# Estimates from a network trained on simulations for real and hypothetical materials

crystal, symmetry, case, theory, remark, result
FrNa₂LiF₄, "Cmcm, No. 63", -, ML-DFT-r2SCAN, -, electron effective mass 0.49 mₑ
UTe₂O₇, "P1̄, No. 2", -, ML-r2SCAN+rVV10, -, predicted electronic band gap 2.31 eV
Cu₂HgSiTe₃Se, "Cm, No. 8", copper-site zinc, ML-r2SCAN+rVV10 with HSE06 band edges, further charges may be stable, (+/0) charge transition level above the VBM 0.70 eV
NaY₄GaS₄(0 0 1) surface, "I4/m, No. 87", -, ML-DFT-PBEsol, -, work function φ 3.24 eV
Bi₂IrO₅, "P2₁/c, No. 14", -, ML-r2SCAN+rVV10, -, incompressibility 88 GPa
AlAs₃O₆, "P2₁, No. 4", -, ML-r2SCAN+rVV10, -, shear elastic modulus 19.9 GPa
Ca₄GeI₄(4 0 1̄) surface, "C2/m, No. 12", -, ML-DFT-r2SCAN, -, valence band maximum below the vacuum level 3.87 eV
Cd₃Cu₂B, "Pmmm, No. 47", -, ML-DFT-r2SCAN, without LO-TO splitting, top zone-centre optical mode 697 cm⁻¹
CsCdCl3, P6122, -, ML-r2SCAN+rVV10, without LO-TO splitting, top zone-centre optical mode 261 cm⁻¹
amorphous Zr₀.₆Ca₀.₄O₁.₆/4H-SiC interface, -, -, ML-r2SCAN with hybrid band edges, a learned potential made the glass; this method failed a lab check, barrier height for electrons going from 4H-SiC to Zr₀.₆Ca₀.₄O₁.₆ 0.25 eV
K₃RbNp₄Ge₄O₂₀, "C2/c, No. 15", -, ML-r2SCAN+U, without LO-TO splitting, top zone-centre optical mode 892 cm⁻¹
AgCuBe2O4, P-6m2, "Si on Be's site, in the growth that favours it most", ML-r2SCAN with HSE06 band edges, further charges may be stable, defect formation energy E^f for a mid-gap Fermi level 2.20 eV
Y solute in Ag at 500 K, -, -, ML-DFT-r2SCAN, -, Gibbs energy of GB segregation -0.43 eV
Mg6In2Sn2B4Ru3, Pmm2, -, ML-DFT-r2SCAN, without LO-TO splitting, top zone-centre optical mode 776 cm⁻¹
ordered PbSe₀.₅S₀.₅, "R3m, No. 160", "neutral vacant lead site, lead chemical potential at its upper limit", ML-r2SCAN+rVV10, -, formation energy E_f 1.54 eV
"CdMgTe (18.75% Cd)/CdTe heterostructure, coherently strained to (001)-oriented InSb", -, -, ML-HSE06+SOC, this method failed a lab check, barrier height for holes going from Cd₀.₁₈₇₅Mg₀.₈₁₂₅Te to CdTe -0.52 eV
Ho₂Mn₂Te₇, "Fd3̄m, No. 227", -, "ML-r2SCAN, quasi-harmonic to first order", -, mean linear thermal expansion coefficient at 300 K from r2SCAN 15.4 ×10⁻⁶ K⁻¹
SnO(001)/Mg₂Ge(110) interface, -, -, ML-r2SCAN+rVV10, this method failed a lab check, separation work 0.52 J m-2
Cs₂MgZnAs₂, "P4̄m2, No. 115", -, ML-r2SCAN+rVV10, -, incompressibility 27.9 GPa
K4BaMo3O12, P-1, -, ML-DFT-r2SCAN, -, predicted electronic band gap 4.74 eV
Cu₄MoWO₈, "P1, No. 1", -, ML-DFT-r2SCAN, -, incompressibility 53 GPa
amorphous Ge₀.₁₄Sb₀.₂₈Te₀.₃₆S₀.₂₂, -, -, ML-r2SCAN+rVV10, a learned potential made the glass, elastic modulus (E) 21.4 GPa
Tl₂PbP₄O₁₂, "I4̄, No. 82", -, ML-DFT-HSE06, -, high-frequency relative permittivity 2.98
βII-Li₂ZnSiO₄, -, -, ML-r2SCAN+U, -, total (electronic + ionic) dielectric constant 6.27